Crystal & Space group & Functional & Result \\
\hline
F6 Fr1 Pa1(01-12) surface & R-3 & ML-r2SCAN & VBM depth below vacuum 9.07 eV \\
Hg1 O4 Sm2 & C2/m & ML-r2SCAN & enthalpy of formation -2.84 eV/atom \\